Estimated by a model fitted to DFT

formula & theory & work of separation [J/m2] \\
\hline
α-W(100) covered by hexagonal Be(0001) & ML-predicted r²SCAN+rVV10 & 4.57 \\